# Properties predicted by machine learning for materials that may not exist (not calculations)

When intermetallic Y2Cu7Al12 (P-3) is calculated with ML-r2SCAN, the free-carrier plasma frequency is 4.28 eV.

We ran ML-r2SCAN on intermetallic Y6Ca3Pd (P2_1/m) and found that its free-carrier plasma frequency is 1.22 eV.

When the yttrium scandium selenide Y4ScSe5 (P3) is calculated with ML-r2SCAN, the free-carrier plasma frequency is 3.93 eV.

We ran ML-r2SCAN on the calcium palladium gold silicide Ca2Pd3AuSi4 (P4mm) and found that its free-carrier plasma frequency is 5.33 eV.

When the radium protactinium titanium oxide Ra3PaTi2O9 (P-3m1) is calculated with ML-r2SCAN, the free-carrier plasma frequency is 1.24 eV.

We ran ML-r2SCAN on Sr4Mg3Ga2 (Ibam) and found that its free-carrier plasma frequency is 2.35 eV.

When intermetallic Nb6Zn14Ga3Mo5 (Immm) is calculated with ML-r2SCAN, the free-carrier plasma frequency is 2.53 eV.

We ran ML-r2SCAN on the nickel platinum germanide Ni3PtGe4 (Pm) and found that its free-carrier plasma frequency is 4.56 eV.